ML-r2SCAN with spin–orbit coupling predicts that K3NaW2O8 [C2/c, monoclinic] has a r2SCAN gap with the coupling of 5.59 eV.
ML-r2SCAN with spin–orbit coupling predicts that Na5La3Zn2Ag6As6P2 [R3m] has a r2SCAN gap with the coupling of 0.24 eV.
ML-r2SCAN with spin–orbit coupling gives Na2Be7Ga9Ge7As7S3 [P-1, triclinic] a r2SCAN gap with the coupling of 0.78 eV.
ML-r2SCAN with spin–orbit coupling predicts that Na3CuTe2 [Ibam, orthorhombic] has a r2SCAN gap with the coupling of 1.79 eV.
ML-r2SCAN with spin–orbit coupling gives C5H13ClBr2O [P2_1, monoclinic] a r2SCAN gap with the coupling of 4.76 eV.
ML-r2SCAN with spin–orbit coupling predicts that LaCa2PN4 [I-42m] has a r2SCAN gap with the coupling of 2.32 eV.
ML-r2SCAN with spin–orbit coupling gives Na2K3Cl5 [C2/m, monoclinic] a r2SCAN gap with the coupling of 5.75 eV.
ML-r2SCAN with spin–orbit coupling predicts that Sr6CdNb2O12 [C2/m, monoclinic] has a r2SCAN gap with the coupling of 3.25 eV.